Estimated by a model fitted to DFT

With ML-predicted HSE06, we obtain for a nearest-neighbor pair of substitutional F on the O sublattice and Ca at an Al site in α-Al2O3 (R-3c) a charge-neutral pair binding energy of 8.02 eV.
Calculations on the Bi_Si-S_Si complex in 4H-SiC (P63mc) with surrogate HSE06 yield a binding energy of the neutral pair of 1.09 eV.
Calculations on a nearest-neighbor pair of interstitial Cl and Zr substituting for C in C (Fd-3m) with estimated HSE06 (remark: shallow levels aren't counted) yield a transition level below conduction band (+1/0) of 2.27 eV.
With ML-estimated r2SCAN, we obtain for vacancy-assisted Li on Ga sites (with V_Ga) [-5] in GaN (P63mc) (wurtzite) a migration barrier of 1.83 eV.
With ML-predicted HSE06, we obtain for an empty Hf lattice site as a nearest neighbour of one Mo atom in place of a host Hf atom in baddeleyite-type HfO2 a complex binding energy with E_F at the host's own trapped hole's level of -0.71 eV.
With ML-estimated HSE06, we obtain for one Zr atom in place of a host Al atom and substitutional Sn on the Al site on neighbouring sites in wurtzite AlN a neutral complex dissociation energy of 1.44 eV.
With surrogate HSE06, we obtain for Ga in interstitial configuration, q = -1 in zinc-blende ZnSe a migration barrier of 0.92 eV.
With ML-predicted HSE06, we obtain for the nearest-neighbour configuration of an extra Li atom between lattice sites and the Na_i defect in c-BN (remark: shallow levels aren't counted) a depth of the +2/0 level below the CBM of 1.46 eV.
Calculations on the nearest-neighbour configuration of the Sn-on-Ga substitution and substitutional Li on the Ga site in InGaZnO4 (P2/m) (an ordered alloy) with estimated HSE06 yield an energy gain upon Li_Ga(-1) + Sn_Ga(+1) → Li_Ga–Sn_Ga(0) of 0.59 eV.
Calculations on the nearest-neighbour pair of Zn at a site normally held by Zr and a vacancy on the O sublattice in HfZrO4 (Pc) (an ordered alloy) with estimated HSE06 (remark: shallow levels aren't counted) yield a transition level above valence band (+2/0) of 0.94 eV.
Calculations on a substitutional sulfur dopant neighboring a vanadium interstitial defect in Si with ML-predicted HSE06 hybrid DFT (remark: shallow levels aren't counted) yield an ε(+2/+1) − E_v of 0.04 eV.
With ML-predicted HSE06, we obtain for tungsten on the germanium site paired with substitutional tungsten on the germanium sublattice in rutile GeO2 (P42/mnm) a defect-pair binding energy for W_Ge(0) + W_Ge(0) → W_Ge–W_Ge(0) of 0.74 eV.
With ML-HSE06, we obtain for Sr on the Ga site beside substitutional Li on the Ga sublattice in β-Ga2O3 (remark: shallow levels aren't counted) a -1/-2 level, VBM-referenced of 2.37 eV.
Calculations on substitutional Te on the O sublattice diffusing with a O vacancy with charge 0 in MgO (Fm-3m) (rock-salt) with ML-predicted r2SCAN yield a kinetic barrier to long-range diffusion of 4.92 eV.
With surrogate HSE06, we obtain for F on O's site next to interstitial F in cuprite (Cu2O) (remark: shallow levels aren't counted) a 0/-2 charge-state transition energy above the VBM of 1.79 eV.
Calculations on selenium on the arsenic site paired with tellurium in place of one arsenic atom in zinc-blende AlAs (F-43m) with ML-estimated HSE06 yield a binding energy (Fermi level at the conduction band's bottom) of -0.17 eV.
With ML-HSE06, we obtain for a complex of a Cl_O substitution and Ge in place of one In atom in bixbyite In2O3 a binding energy with pair and constituents neutral of -0.34 eV.
With ML-estimated HSE06, we obtain for Cl substituting for O paired with one In atom in place of a host Zr atom at nearest-neighbour distance in monoclinic ZrO2 a binding energy (positive if they attract) (Cl_O(+3) + In_Zr(-1) → Cl_O–In_Zr(+2)) of 1.27 eV.
With ML-predicted HSE06, we obtain for the Ba_Ga-C_In pair in CuAu-I ordered InGaAs2 (P-4m2) (an ordered alloy) (remark: shallow levels aren't counted) a +2/+1 transition level relative to the CBM (downward) of 0.57 eV.
Calculations on the 1NN complex of As occupying one Si site with a single Cu interstitial in α-quartz SiO2 with ML-predicted HSE06 yield a binding energy (positive if they attract) (between neutral defects) of 4.34 eV.
Calculations on Mg at a site normally held by Zn and the Na interstitial on neighbouring sites in wurtzite ZnO with ML-HSE06 yield a binding energy when E_F lies at the conduction band's bottom of 0 eV.
Calculations on a complex of interstitial Li and a Li interstitial in cubic GaAs with surrogate HSE06 yield an energy gain upon Li_i(+1) + Li_i(+1) → Li_i–Li_i(+2) of -0.3 eV.
With ML-r2SCAN, we obtain for Si substituting N and migrating via a N vacancy in ZrN (rock-salt) a migration enthalpy of 4.07 eV.
With ML-predicted r2SCAN, we obtain for palladium migration by the vacancy mechanism in NiSi2 (Fm-3m) (fluorite-type, on Si's site, paired with a vacancy of Si) an activation energy for migration of 1.75 eV.